Learned estimates of DFT results for real and hypothetical materials:

When amorphous Fe62Li16Nb22 is calculated with ML-DFT-r2SCAN (remark: a learned potential made the glass), the ΔE_f is 0.19 eV/atom.
When Cu0.87Ti0.13 metallic glass is calculated with ML-DFT-r2SCAN (remark: a learned potential made the glass), the ΔE_f is 0.04 eV/atom.
When a-Si0.63Ge0.28B0.09O1.955 is calculated with ML-r2SCAN+rVV10 (remark: a learned potential made the glass), the ΔE_f is -2.57 eV/atom.
We ran ML-r2SCAN+rVV10 on a-AlTiOxNy (Al:Ti = 72:28, O:N = 84:16) (remark: a learned potential made the glass) and found that its ΔE_f is -2.93 eV/atom.